Neural-network predictions for materials that may not exist (not calculations).

When La7Cu6RhO21 [R-3] is calculated with ML-HSE06, the electronic dielectric constant is 10.5.